Predictions of a model fitted to DFT (not calculations)

Zn7MgO8 (No. 156), Au(Mg) | ML-DD-RSH-CAM (remark: further charges may be stable) | (0/−) CTL above the VBM: 3.42 eV
WIn6O12 (No. 148), Mg(In) | ML-DD-RSH-CAM (remark: further charges may be stable) | (0/−) CTL above the VBM: 1.98 eV